Q: What does ML-r2SCAN+rVV10 give for V5S7 (space group C2/m)?
A: The longitudinal elastic wave velocity (v_l) is 6.24 km/s.

Q: What does ML-DFT-r2SCAN give for CaSc7Mn7AlPd8Au7 (space group P-4m2)?
A: The longitudinal elastic wave velocity (v_l) is 4.27 km/s.

Q: What does ML-DFT-r2SCAN give for Sr7In12Ga4SnPd8 (space group P1)?
A: The longitudinal elastic wave velocity (v_l) is 3.59 km/s.

Task: estimate the ML-DFT-r2SCAN result for ScRu2Si2 (space group I4/mmm).
Answer: longitudinal elastic wave velocity (v_l) 6.48 km/s

Q: What does ML-DFT-r2SCAN give for Ta4Be6Fe11Tc3B4 (space group P1)?
A: The longitudinal elastic wave velocity (v_l) is 6.32 km/s.

Task: estimate the ML-DFT-r2SCAN result for NbCuSi2 (space group P4/nmm).
Answer: longitudinal elastic wave velocity (v_l) 7.15 km/s

Q: What does ML-DFT-r2SCAN give for Zr2Se3 (space group P21/m)?
A: The longitudinal elastic wave velocity (v_l) is 4.25 km/s.

Q: What does ML-r2SCAN+rVV10 give for SnSeS (space group P3m1)?
A: The longitudinal elastic wave velocity (v_l) is 3.50 km/s.

Q: What does ML-DFT-r2SCAN give for CsBaB3O6 (space group P321)?
A: The longitudinal elastic wave velocity (v_l) is 4.05 km/s.

Task: estimate the ML-DFT-r2SCAN result for YLaPtSi3 (space group Fmmm).
Answer: longitudinal elastic wave velocity (v_l) 5.43 km/s

Task: estimate the ML-r2SCAN+rVV10 result for Ba3Co4Te14Ir3 (space group P-42m).
Answer: longitudinal elastic wave velocity (v_l) 3.32 km/s

Task: estimate the ML-r2SCAN+rVV10 result for Y24MgBe3Po24Se8 (space group Pmc21).
Answer: longitudinal elastic wave velocity (v_l) 3.58 km/s

Task: estimate the ML-DFT-r2SCAN result for Ce4Zr2Ga8Ni2Ge7 (space group I4/mmm).
Answer: longitudinal elastic wave velocity (v_l) 4.76 km/s

Task: estimate the ML-DFT-r2SCAN result for Mg3Rh2Ga4 (space group C2/m).
Answer: longitudinal elastic wave velocity (v_l) 4.85 km/s

Task: estimate the ML-DFT-r2SCAN result for BaSr2PtAg (space group I4mm).
Answer: longitudinal elastic wave velocity (v_l) 2.75 km/s

Q: What does ML-DFT-r2SCAN give for NaMg6GaO8 (space group P4/mmm)?
A: The longitudinal elastic wave velocity (v_l) is 8.96 km/s.